Surrogate-model predictions for known or invented materials (not simulated directly).

1. YIr4Sb (space group F-43m): ML-r²SCAN states at the Fermi level 0.582 per eV per atom
2. HfCo6N4 (space group P-6m2): ML-r²SCAN elastic constant (C11) 371 GPa
3. HgPb4 (space group I4/m): ML-r²SCAN zero point energy 12.1 meV/atom
4. Ca2Pd2Sn (space group Immm): ML-r²SCAN (remark: probably metallic, and in good metals electrons carry most of the heat) minimum lattice thermal conductivity 0.578 W/(m K)
5. S12H10Cl2B2 (space group P-1): ML-HSE06 predicted band gap with spin-orbit coupling 3.46 eV
6. CuAu2F8 (space group P-1): ML-r2SCAN+U vibrational free energy (600 K) -103 meV/atom
7. Ba3Cu2Ag4Ge3Se9S3 (space group P-1): ML-r2SCAN+rVV10 hydrostatic bulk modulus 40 GPa
8. Np2Rh3As (space group P42/n): ML-r²SCAN interband ε2 (1 eV) 35.5